Surrogate-model predictions

| formula | functional | remark | work of separation [J/m²] |
|---|---|---|---|
| tetragonal Hf$_{3}$Ge(100)/cubic ScB$_{12}$(100) junction | ML-r²SCAN+rVV10 | - | 5.23 |
| Cmcm VB(010) on P42/mnm CrO2(100) | ML-r²SCAN+rVV10 | - | 3.84 |
| C2/m NbAs2(001) on I-42d AgGaTe2(101) | ML-r²SCAN+rVV10 | this method failed a lab check: work of separation | 1.46 |
| hexagonal MnAs(10-10)/cubic TbHg(100) junction | ML-r²SCAN+rVV10 | - | 2.88 |
| tetragonal CuInSe$_{2}$(110)/cubic Mg$_{2}$Sn(110) junction | ML-r²SCAN+rVV10 | - | 0.82 |
| I4/mmm TiGa3(112) on Pm-3m PrMg(110) | ML-r²SCAN+rVV10 | - | 2.25 |
| P63/mmc Re(0001) on P63/mmc Mg(0001) | ML-r²SCAN+rVV10 | - | 2.81 |
| Fd-3m MgAl2O4(100) on P-4m2 InGaAs2(001) [zincblende (100)] | ML-r²SCAN+rVV10 | - | 1.27 |
| orthorhombic BaCO$_{3}$(001)/trigonal HfS$_{2}$(0001) junction | ML-r²SCAN+rVV10 | - | 0.28 |
| orthorhombic Nb$_{2}$C(100)/orthorhombic AlO$_{2}$H(100) junction | ML-r²SCAN+rVV10 | this method failed a lab check: work of separation | 1.05 |
| cubic HfN(100)/tetragonal W$_{5}$Si$_{3}$(100) junction | ML-r²SCAN+rVV10 | - | 2 |
| TaN(10-10) [P-6m2]/cubic YPt$_{2}$(100) junction | ML-r²SCAN+rVV10 | - | 2.34 |
| hexagonal Nd(0001)/hexagonal YCu$_{5}$(0001) junction | ML-r²SCAN+rVV10 | - | 2.55 |
| P42/mnm MgF2(100) on P-4m2 InGaSb2(100) [zincblende (110)] | ML-r²SCAN+rVV10 | - | 0.23 |
| Fm-3m Al(100) on R-3m NaTmS2(10-14) | ML-r²SCAN+rVV10 | this method failed a lab check: work of separation | 0.94 |
| cubic Ir$_{2}$P(111)/rhombohedral NaInSe$_{2}$(10-11) junction | ML-r²SCAN+rVV10 | this method failed a lab check: work of separation | 1.32 |
| orthorhombic PdGe(101)/W(100) [Im-3m] junction | ML-r²SCAN+rVV10 | - | 4.28 |
| cubic Bi$_{2}$Ru$_{2}$O$_{7}$(111)/cubic PbSe(111) junction | ML-r²SCAN+rVV10 | this method failed a lab check: work of separation | 0.63 |
| hexagonal Ni$_{3}$N(11-21)/hexagonal GaS(0001) junction | ML-r²SCAN+rVV10 | this method failed a lab check: work of separation | 0.89 |
| hexagonal Ti$_{2}$AlN(0001)/tetragonal PrOI(001) junction | ML-r²SCAN+rVV10 | this method failed a lab check: work of separation | 0.72 |
| cubic BeSe(110)/orthorhombic CdUO$_{4}$(010) junction | ML-r²SCAN+rVV10 | - | 0.73 |
| rhombohedral Bi$_{4}$Se$_{3}$(0001)/rhombohedral MgTiO$_{3}$(0001) junction | ML-r²SCAN+rVV10 | this method failed a lab check: work of separation | 0.4 |
| I4/mmm SrGa4(112) on Fm-3m TaN(100) | ML-r²SCAN+rVV10 | - | 1.57 |
| Fm-3m Au(111) on Pnma HfSi(001) | ML-r²SCAN+rVV10 | - | 2.89 |
| orthorhombic Cr$_{3}$C$_{2}$(001)/cubic Cr(110) junction | ML-r²SCAN+rVV10 | - | 5.04 |
| tetragonal NbRu(101)/tetragonal BaHCl(001) junction | ML-r²SCAN+rVV10 | this method failed a lab check: work of separation | 0.76 |
| orthorhombic Ti$_{6}$Ge$_{5}$(110)/tetragonal MnIr(101) junction | ML-r²SCAN+rVV10 | - | 3.78 |
| cubic ScRh$_{3}$(111)/tetragonal In(101) junction | ML-r²SCAN+rVV10 | - | 2.86 |
| monoclinic Pt$_{3}$Si(11-1)/cubic NaCl(110) junction | ML-r²SCAN+rVV10 | this method failed a lab check: work of separation | 0.65 |
| tetragonal SnO(001)/rhombohedral NaHoS$_{2}$(10-14) junction | ML-r²SCAN+rVV10 | - | 0.44 |
| cubic LiBr(110)/cubic Cu$_{3}$NbSe$_{4}$(110) junction | ML-r²SCAN+rVV10 | - | 0.58 |
| rhombohedral Ni$_{3}$C(01-12)/cubic TiRu(100) junction | ML-r²SCAN+rVV10 | - | 5 |